Surrogate-model predictions

When the tetragonal PtS(100)/trigonal HfS2(0001) interface is calculated with ML-estimated r²SCAN+rVV10, the work of separation per unit area is 0.88 J/m².
When Cmcm ScGe(010) on C2/m In2Ge2O7(110) is calculated with ML-estimated r²SCAN+rVV10 (remark: this method failed a lab check: work of separation), the work of separation per unit area is 2.26 J/m².
We ran ML-estimated r²SCAN+rVV10 on the Mo(110)/Ga-ended Ti2GaC(0001) interface (remark: this method has passed no lab check, and failed one on pairs that react) and found that its interface separation energy is 4.18 J/m².
When the cubic TiC(100)/tetragonal PbClF(001) interface is calculated with ML-estimated r²SCAN+rVV10 (remark: this method failed a lab check: work of separation), the work of separation per unit area is 0.35 J/m².
We ran ML-estimated r²SCAN+rVV10 on the orthorhombic RuB2(100)/tetragonal Cu2HgSiTe4(103) interface (remark: this method failed a lab check: work of separation) and found that its work of separation per unit area is 1.47 J/m².
We ran ML-estimated r²SCAN+rVV10 on the cubic ZrIr3(100)/δ-NbN(100) interface and found that its work of separation per unit area is 3.97 J/m².
When the Pd(001)/LiYF4(112) interface is calculated with ML-estimated r²SCAN+rVV10 (remark: this method failed a lab check: a work of adhesion's change between two substrates), the interface separation energy is 0.54 J/m².
When the rock-salt NaH(100)/trigonal BaMg2Bi2(0001) interface is calculated with ML-estimated r²SCAN+rVV10, the work of separation per unit area is 0.51 J/m².